- Ba4Y2Cu5PdO14 (Fmmm, #69): ML-r2SCAN lead of parallel spins over the best other order -45 meV per magnetic atom
- Mo2O(NbO4) (I41/amd, #141): ML-r2SCAN lead of parallel spins over the best other order -38 meV per magnetic atom